Estimates for ideal, clean interfaces

compound & theory & remark & result \\
\hline
CoGa(110) [Pm-3m] covered by Ni₃Sn₄(100) [C2/m] & ML-estimated r2SCAN+rVV10 & - & separation work 2.68 J/m2 \\
MoS₂(0001) [P6₃/mmc] covered by RuO₂(100) [P4₂/mnm] & ML-estimated r2SCAN+rVV10 & this method failed a lab check: work of separation & separation work 0.34 J/m2 \\
B-ended ReB₂(0001) (rhenium diboride structure) with a K(110) overlayer & ML-estimated r2SCAN+rVV10 & this method has passed no lab check, and failed one on pairs that react & ideal work of separation (W_sep) 1.32 J/m2 \\
Pt₂Si₃(10-10) [P6₃/mmc] covered by PaAs(100) [Fm-3m] & ML-estimated r2SCAN+rVV10 & - & separation work 1.9 J/m2 \\
Ho₂O₂Se(01-11) [P-3m1] covered by GaP(100) [F-43m] & ML-estimated r2SCAN+rVV10 & - & separation work 0.8 J/m2 \\
VIr₃(100) [Pm-3m] covered by YbSi₂(10-11) [P6/mmm] & ML-estimated r2SCAN+rVV10 & - & separation work 4.72 J/m2 \\
YIr₂(111) [Fd-3m] covered by AuZn(111) [Pm-3m] & ML-estimated r2SCAN+rVV10 & - & separation work 3.39 J/m2 \\
Pm-3m ErMg(110) on Ima2 Ca2Al2O5(010) & ML-estimated r2SCAN+rVV10 & this method failed a lab check: work of separation & separation work 2.27 J/m2 \\